Approximate values: calculated results with some random noise added.

Approximate r²SCAN+rVV10 with HSE06 band edges | HfSSe on PtTeSe | conduction band lineup (HfSSe measured from PtTeSe) | 0.30 eV
[approximate r²SCAN+rVV10 with HSE06 band edges] The conduction band lineup (LiO measured from SnSe) for SnSe(010) (Cmcm) with a LiO(10-10) overlayer is about 3.7 eV.
Result for tungsten interstitial migration in bixbyite Y2O3 (net charge +6) (remark: In r2SCAN a form with the displaced host atom further from the guest, or the host further rearranged, lies up to 0.9 eV below the lowest compact form), approximate HSE06 level, energy barrier for three-dimensional migration: about 1.51 eV.
The approximate HSE06 value of the interfacial segregation energy relative to bulk In0.5Al0.5As for Bi substituting for As or P at the In0.5Al0.5As/InP(001) interface (1.43×10¹⁴/cm²) is -0.04 eV.
Here the valence band lineup (BiBrTe measured from CaI2) for a CaI2/BiBrTe van der Waals heterostructure (remark: this method failed a lab check: barrier for holes) is given by approximate r²SCAN+rVV10 with HSE06 band edges as 1.26 eV.
The energy on the Ga site in the first atomic layer of GaAs relative to the main interface site that approximate r2SCAN assigns to Sn substituting for Ga or In at the In0.25Ga0.75As/GaAs(001) interface (1.56×10¹⁴/cm²) is about 0.09 eV.
For the Cd0.375Hg0.625S–Mg0.5625Zn0.4375Se heterointerface, coherently strained to (001)-oriented InP, the conduction band lineup (Zn0.4375Mg0.5625Se measured from Hg0.625Cd0.375S) expected from approximate HSE06 with spin–orbit coupling is about 1.5 eV.
The approximate r²SCAN (VASP, relaxed) result for the energy of segregation from the bulk of In for Si in plane 3 (site 1, with 2 Ge and 2 Si as neighbours) at a contact of amorphous Ti0.50(Si,Ge)0.50 on Si0.5Ge0.5, sample 10 is about -0.59 eV.
Question: For the β-In0.5Al0.5GaO3–β-Ga1.25Al0.75O3 heterointerface, coherently strained to (001)-oriented β-Ga2O3, what is the conduction band lineup (β-Al0.75Ga1.25O3 measured from β-Al0.5In0.5GaO3) in approximate dielectric-dependent hybrid with spin–orbit coupling? Answer: 0.6 eV.
With exchange and correlation described by approximate r2SCAN, the migration barrier within the (0 0 1) plane for zinc interstitial migration in hexagonal BN (net charge 0) is 0.2 eV.
For reference, the approximate r2SCAN vacancy formation energy (Evf) for Nb migration by the vacancy mechanism in Ni (Fm-3m, fcc, on Ni's site, paired with a vacancy of Ni) is 1.42 eV.
The entry for vacancy-assisted diffusion of substitutional fluorine on oxygen sites in rhombohedral LaAlO3 (triply positive) (remark: The guest and the vacancy have formal charges of one sign, so they may repel, and be kept together only by the definition) records the approximate HSE06 energy barrier for three-dimensional migration as 0.90 eV.
Property: acceptor ionization energy (0/-); system: a V(O)-P(Si) pair in zircon-type ZrSiO4; approximate r2SCAN value: 4.83 eV.
The entry for rhodium containing dissolved carbon at 550 kelvin records the approximate r2SCAN free energy of grain boundary segregation as -0.55 eV.
As for Ga migration by the interstitial mechanism in ZrO2 (P21/c, monoclinic, charge +3), the migration barrier within the (1 0 0) plane with approximate HSE06 comes out at about 2.43 eV.
This section concerns Al migration by the interstitial mechanism in GaP (F-43m, zinc-blende, charge +3), whose energy barrier for three-dimensional migration in approximate r2SCAN is 1.3 eV.
Applied to a P(Si)-C(N) pair in sinoite (Si2N2O), approximate HSE06 gives the donor ionization energy (+/0) as 6.25 eV.
[approximate r2SCAN] The binding energy of the complex (energy released on pairing) for (Si(Ga)-N(i))⁺ from Si(Ga)⁺ + N(i)⁰ for a N(i)-Si(Ga) pair in GaN is about 0.2 eV.
